Properties predicted by machine learning for possibly hypothetical materials.

Ni2In/Ge(001) by ML-DFT-r2SCAN => interface energy 0.09 J/m²
PdSn3/GaAs(110) by ML-DFT-r2SCAN => interface energy 0.67 J/m²
ZrVSi on ZnO(10-10) by ML-DFT-r2SCAN => interface energy -1.15 J/m²
Rh2Sn/BAs(110) by ML-DFT-r2SCAN => interface energy 0.94 J/m²